Within ML-r2SCAN+rVV10 with HSE06 band edges, Rb$_2$O (111)/Cu$_2$O (111) is found to have a valence-band offset (Rb$_2$O minus Cu$_2$O) of 0.88 eV. Within an ML model of the study of adsorption in HSE06+D4 (starting from r2SCAN's structures), MnIn$_4$SnS$_8$(11$\bar{2}$0) in R3m is found to have an E$_{ads}$(S) from HSE06+D4 of 0.08 eV.